Machine-learning estimates, not calculations

α-Al2O3 (R-3c, rhombohedral), C–Sn complex (C(O)–Sn(Al))
functional: ML-predicted DFT-HSE06
binding energy (positive if they attract) (between neutral defects): 3.95 eV

2H-AlN, As–C complex (As(N)–C(N))
functional: ML-estimated DFT-HSE06
binding energy (positive if they attract) (As_N(0) + C_N(-1) → As_N–C_N(-1)): 0.11 eV

c-Si, Ga–Be complex (Ga(Si)–Be(i))
functional: estimated DFT-HSE06
binding energy (positive if they attract) (Fermi level at the valence band's top): 1.22 eV

zinc-blende ZnSe, Al–Mn complex (Al(Zn)–Mn(Zn))
functional: surrogate DFT-HSE06
remark: shallow levels aren't counted
transition level above valence band (+1/0): 1.53 eV

wurtzite GaN (P63mc, hexagonal), F–P complex (F(N)–P(Ga))
functional: surrogate DFT-HSE06
binding energy (positive if they attract) (F_N(0) + P_Ga(0) → F_N–P_Ga(0)): 1.6 eV

BN (P63/mmc, hexagonal), Pd diffusing interstitially, hexagonal, singly positive
functional: surrogate DFT-r2SCAN
migration barrier: 0.24 eV

Ga2O3 (C2/m, monoclinic), Si diffusing interstitially, β-phase, net charge 0
functional: ML-DFT-r2SCAN
migration barrier: 0.66 eV

HfO2 (Pca21, orthorhombic), F–Li complex (F(O)–Li(Hf))
functional: surrogate DFT-HSE06
binding energy (positive if they attract) (F_O(-1) + Li_Hf(-3) → F_O–Li_Hf(-4)): 0.42 eV